Estimated by a model fitted to DFT

Y2O3 (space group Ia-3), vacancy-assisted diffusion of substitutional phosphorus on oxygen sites, bixbyite, charge state -1 | ML-predicted DFT-r2SCAN | migration barrier: 2.81 eV
Ag, vacancy-assisted diffusion of substitutional nitrogen on silver sites | surrogate DFT-r2SCAN | migration barrier: 0.86 eV
α-Al2O3, Be_i-K_i complex | surrogate DFT-HSE06 | complex binding energy for Be_i^× + K_i^• ⇌ (Be_i–K_i)^• (> 0 is attractive): 0.51 eV
wurtzite AlN (space group P63mc), interstitial K next to interstitial N | ML-predicted DFT-HSE06 (remark: shallow levels aren't counted) | Ec − ε(0/2−): 1.22 eV
HfSiO4 (space group I41/amd), P_Si-S_O complex | ML-estimated DFT-HSE06 (remark: shallow levels aren't counted) | ε(3+/1+) − Ev: 1.08 eV
c-BN, Mg_B-Sn_B complex | estimated DFT-HSE06 | complex binding energy for Mg_B′ + Sn_B′ ⇌ (Mg_B–Sn_B)′′ (> 0 is attractive): 0.04 eV
α-quartz SiO2 (space group P3221), Cu_Si-Cu_i complex | ML-DFT-HSE06 | complex binding energy for neutral pair from neutral constituents (> 0 is attractive): 7.75 eV
molybdenite (MoS2) (space group P63/mmc), F_S-Nb_Mo complex | estimated DFT-HSE06 (remark: shallow levels aren't counted) | Ec − ε(0/1−): 0.36 eV
ZrSiO4 (space group I41/amd), As on O's site next to Cl on O's site | estimated DFT-HSE06 | complex binding energy for As_O^••••• + Cl_O^• ⇌ (As_O–Cl_O)^•••••• (> 0 is attractive): -1.1 eV
Si, Mg_Si-C_i complex | ML-predicted DFT-HSE06 (remark: shallow levels aren't counted) | ε(1+/0) − Ev: 0.31 eV
tetragonal GeO2, S_O-Te_O complex | ML-predicted DFT-HSE06 (remark: shallow levels aren't counted) | ε(4+/2+) − Ev: 0.65 eV
GaN, Be_Ga-Na_Ga complex | surrogate DFT-HSE06 (remark: shallow levels aren't counted) | ε(1−/2−) − Ev: 1.14 eV
YOF (space group R-3m), interstitial bromine diffusion, rhombohedral, charge state -1 | estimated DFT-r2SCAN | migration barrier: 1.18 eV
zinc-blende AlAs (space group F-43m), In on Al's site next to Mo on Al's site | ML-estimated DFT-HSE06 | complex binding energy for neutral pair from neutral constituents (> 0 is attractive): 0.08 eV
ferroelectric orthorhombic HfO2, Se_O-F_i complex | ML-predicted DFT-HSE06 (remark: shallow levels aren't counted) | ε(3+/1+) − Ev: 1.31 eV
Si2N2O (space group Cmc21), vacancy-assisted diffusion of substitutional carbon on nitrogen sites, orthorhombic, charge state 0 | ML-estimated DFT-r2SCAN | migration barrier: 4.6 eV
rutile TiO2, In_Ti-Mn_Ti complex | ML-DFT-HSE06 (remark: shallow levels aren't counted) | ε(1−/2−) − Ev: 1.83 eV
GaAs, Mn_Ga-Li_i complex | ML-DFT-HSE06 | complex binding energy for Mn_Ga^× + Li_i^• ⇌ (Mn_Ga–Li_i)^• (> 0 is attractive): 0.18 eV
zinc-blende SiGe (space group F-43m), Ba on Ge's site next to a vacancy of Ge, an ordered alloy | ML-predicted DFT-HSE06 | complex binding energy for Ba_Ge^× + V_Ge^× ⇌ (Ba_Ge–V_Ge)^× (> 0 is attractive): 2.49 eV
3C-SiC (space group F-43m), K on Si's site next to P on Si's site | ML-predicted DFT-HSE06 | complex binding energy for K_Si^× + P_Si^• ⇌ (K_Si–P_Si)^• (> 0 is attractive): 0.56 eV
monoclinic ZrO2, Cl_O-Te_O complex | ML-estimated DFT-HSE06 | complex binding energy for Fermi level at the host's own trapped hole's level (> 0 is attractive): -0.98 eV
wurtzite ZnO (space group P63mc), Mo on Zn's site next to Si on Zn's site | ML-estimated DFT-HSE06 | complex binding energy for Mo_Zn^•• + Si_Zn^•• ⇌ (Mo_Zn–Si_Zn)^•••• (> 0 is attractive): -1.79 eV
Ge, Bi_Ge-Co_i complex | ML-DFT-HSE06 | complex binding energy for Bi_Ge^• + Co_i^• ⇌ (Bi_Ge–Co_i)^•• (> 0 is attractive): -0.34 eV
Al5Y3O12 (space group Ia-3d), interstitial antimony diffusion, garnet, charge state +3 | estimated DFT-HSE06 | migration barrier: 1.37 eV